| crystal | space group | method | remark | result |
|---|---|---|---|---|
| Sc2TmCu3O6 (scandium thulium copper oxide) | P4/mmm | ML-r²SCAN | - | conduction-band effective mass 0.84 m₀ |
| Gd5Si3/AlGaAs2(001) interface | - | ML-r2SCAN with HSE06 band edges | this method failed a lab check; 4f levels left out | Schottky barrier height for electrons 0.55 eV |